Surrogate-model predictions

- C2/m TaSb2(20-1) on P-31m Ta2N(11-2-1): estimated r²SCAN+rVV10 ideal work of separation 2.6 J/m2